Within ML-r2SCAN+rVV10 with HSE06 band edges, a native Cs interstitial in orthorhombic Cs2Pd3Se4 (Fddd) (at the chemical potential limit most favorable to the defect) (remark: further charges may be stable) is found to have a midgap formation energy of 2.72 eV.

A C atom occupying a Sb lattice site in cubic Ca2AuSb (Fm-3m) (at the chemical potential limit most favorable to the defect) was studied in ML-r2SCAN+rVV10 with HSE06 band edges (remark: further charges may be stable), where its midgap formation energy equals 3.50 eV.

N on Se's site in Be4TeSe3 (Pmm2) (in the growth that favours it most) was studied in ML-r2SCAN+rVV10 with HSE06 band edges (remark: further charges may be stable), where its midgap formation energy equals 1.09 eV.

The Ag interstitial in cubic Na2Se (Fm-3m) (at the chemical potential limit most favorable to the defect) was studied in ML-r2SCAN+rVV10 with HSE06 band edges (remark: further charges may be stable), where its midgap formation energy equals 1.13 eV.

Within ML-r2SCAN with HSE06 band edges, Ti vacancy in Ti2Ir2BiB (Pm) (in the growth that favours it most) (remark: further charges may be stable) is found to have a midgap formation energy of 2.00 eV.

Within ML-r2SCAN with HSE06 band edges, the H interstitial in orthorhombic HfO2 (Pbca) (at the chemical potential limit most favorable to the defect) (remark: further charges may be stable) is found to have a midgap formation energy of 1.13 eV.

A C atom occupying an As lattice site in tetragonal Zn2GeSiAs4 (I-4) (at the chemical potential limit most favorable to the defect) was studied in ML-r2SCAN+rVV10 with HSE06 band edges (remark: further charges may be stable), where its midgap formation energy equals 1.94 eV.

Within ML-r2SCAN+rVV10 with HSE06 band edges, interstitial Li in Li7O2Cl3 (I4/mmm) (in the growth that favours it most) (remark: further charges may be stable) is found to have a midgap formation energy of -0.26 eV.

Within ML-r2SCAN with HSE06 band edges, interstitial Te in LiScTe2 (P-3m1) (in the growth that favours it most) (remark: further charges may be stable) is found to have a midgap formation energy of 2.57 eV.

Within ML-r2SCAN with HSE06 band edges, a Sb atom occupying a Te lattice site in monoclinic TeSeO4 (Cc) (at the chemical potential limit most favorable to the defect) (remark: further charges may be stable) is found to have a midgap formation energy of 0.31 eV.

Cl on O's site in La2O2(SeO3) (Aem2) (in the growth that favours it most) was studied in ML-r2SCAN+rVV10 with HSE06 band edges (remark: further charges may be stable), where its midgap formation energy equals 1.70 eV.

A F atom occupying a Se lattice site in monoclinic YSc2In3Se6 (C2/m) (at the chemical potential limit most favorable to the defect) was studied in ML-r2SCAN+rVV10 with HSE06 band edges (remark: further charges may be stable), where its midgap formation energy equals 1.65 eV.

Within ML-r2SCAN with HSE06 band edges, a Te atom occupying an As lattice site in trigonal Li2ThAs2 (P-3m1) (at the chemical potential limit most favorable to the defect) (remark: further charges may be stable) is found to have a midgap formation energy of -0.04 eV.

Within ML-r2SCAN+rVV10 with HSE06 band edges, a missing S atom in rhombohedral ScSb3S6 (R-3m) (at the chemical potential limit most favorable to the defect) (remark: further charges may be stable) is found to have a midgap formation energy of 1.05 eV.

Within ML-r2SCAN with HSE06 band edges, a missing Cu atom in orthorhombic Cu2ZnSiTe4 (Pmn21) (at the chemical potential limit most favorable to the defect) (remark: further charges may be stable) is found to have a midgap formation energy of -0.23 eV.

A N atom occupying an O lattice site in monoclinic Li5TaO5 (C2/m) (at the chemical potential limit most favorable to the defect) was studied in ML-r2SCAN with HSE06 band edges (remark: further charges may be stable), where its midgap formation energy equals 1.02 eV.